Machine-learning estimates, not calculations

crystal	functional	remark	ideal work of separation (W_sep) [J/m²]
TiSe₂(0001)/InSiTe₃(0001) stack	ML-predicted r²SCAN+rVV10	this method failed a lab check: work of separation	0.3
Cmcm ZrSi2(021) on P4/nmm TaMoN(001)	ML-predicted r²SCAN+rVV10	-	1.6
ZnSb₂O₆(100)/BaHBr(001) stack	ML-predicted r²SCAN+rVV10	-	0.73
F-43m NbFeSb(110) on Pm-3m CsBr(110)	ML-predicted r²SCAN+rVV10	-	0.79